Approximate values from a learned model.

Ga2CaC2O8 (C2/c), nitrogen at the oxygen position (N(O)) / ML-r2SCAN with HSE06 band edges (remark: further charges may be stable) / transition level above valence band (0/-1): 3.17 eV
As2SeS2 (P2_1/c), palladium at the sulfur position (Pd(S)) / ML-HSE06 (remark: further charges may be stable) / transition level above valence band (0/-1): 1.17 eV
GaSc3O6 (R-3), bismuth at the scandium position (Bi(Sc)) / ML-r2SCAN with HSE06 band edges (remark: further charges may be stable) / transition level above valence band (0/-1): 5.14 eV
spodumene (AlLiSi2O6), titanium at the aluminum position (Ti(Al)) / ML-DD-RSH-CAM (remark: further charges may be stable) / transition level above valence band (0/-1): 7.58 eV
SiSe2 (silicon diselenide) (I4_1/acd), nitrogen at the selenium position (N(Se)) / ML-r2SCAN+rVV10 with HSE06 band edges (remark: further charges may be stable) / transition level above valence band (0/-1): 0.87 eV
Mg3WN4 (Pmn21), Li on Mg's site / ML-r2SCAN with HSE06 band edges (remark: further charges may be stable) / transition level above valence band (0/-1): 0.77 eV
Ce2PoO2 (I4/mmm), magnesium at the polonium position (Mg(Po)) / ML-HSE06 (remark: further charges may be stable) / transition level above valence band (0/-1): 1.06 eV
orthorhombic TmAgSe2 (P2_12_12_1, no. 19), iron atom occupying a thulium lattice site / ML-HSE06 (remark: further charges may be stable; 4f levels left out) / transition level above valence band (0/-1): 0.14 eV
Dy16Lu2Nb2O33 (P-1), Mn on Nb's site / ML-r2SCAN with HSE06 band edges (remark: further charges may be stable; 4f levels left out) / transition level above valence band (0/-1): 1.11 eV
C15H16O2S (P-1), sulfur-on-carbon antisite defect (S(C)) / ML-DD-RSH-CAM (remark: further charges may be stable) / transition level above valence band (0/-1): 4.69 eV
Ir2S3 (iridium(III) sulfide) (Pbcn), iridium self-interstitial (Ir(i)) / ML-r2SCAN with HSE06 band edges (remark: further charges may be stable) / transition level above valence band (0/-1): 1.19 eV
Ga2InSb3 (Cc), magnesium at the indium position (Mg(In)) / ML-HSE06 (remark: further charges may be stable) / transition level above valence band (0/-1): 0.01 eV
Fe3Ga9Zn3Sr4O25 (Cmcm), nitrogen at the oxygen position (N(O)) / ML-HSE06 (remark: further charges may be stable) / transition level above valence band (0/-1): 1.71 eV
InSr2SiP (P2_1/m), boron at the silicon position (B(Si)) / ML-r2SCAN+rVV10 with HSE06 band edges (remark: further charges may be stable) / transition level above valence band (0/-1): 0.28 eV
Ga2CoSe4 (I-4), gallium vacancy (V(Ga)) / ML-r2SCAN+rVV10 with HSE06 band edges (remark: further charges may be stable) / transition level above valence band (0/-1): 0.76 eV
BPN3H9 (P2_1/c), hydrogen vacancy (V(H)) / ML-r2SCAN with HSE06 band edges (remark: further charges may be stable) / transition level above valence band (0/-1): 4.09 eV
RbO2H2F (P-42_1m), vanadium at the rubidium position / ML-r2SCAN with HSE06 band edges (remark: further charges may be stable) / transition level above valence band (0/-1): 5.45 eV
LaSb3O9 (Cmcm), magnesium at the lanthanum position (Mg(La)) / ML-r2SCAN with HSE06 band edges (remark: further charges may be stable) / transition level above valence band (0/-1): 1.10 eV
SrCu2SiTe3S (Cm), bromine at the tellurium position (Br(Te)) / ML-HSE06 (remark: further charges may be stable) / transition level above valence band (0/-1): 1.22 eV
Al7PtF24 (P-1), fluorine self-interstitial (F(i)) / ML-r2SCAN with HSE06 band edges (remark: further charges may be stable) / transition level above valence band (0/-1): 1.96 eV
Rb2Te3 (Pnma), fluorine at the tellurium position (F(Te)) / ML-DD-RSH-CAM (remark: further charges may be stable) / transition level above valence band (0/-1): 0.75 eV
HgAg4Ge2S7 (Cc), nickel at the mercury position (Ni(Hg)) / ML-HSE06 (remark: further charges may be stable) / transition level above valence band (0/-1): 1.39 eV
InVO4 (indium vanadate) (Cmcm), fluorine at the oxygen position (F(O)) / ML-HSE06 (remark: further charges may be stable) / transition level above valence band (0/-1): 4.45 eV
Ba5Sb4 (Cmce), cobalt at the antimony position (Co(Sb)) / ML-HSE06 (remark: further charges may be stable) / transition level above valence band (0/-1): 0.35 eV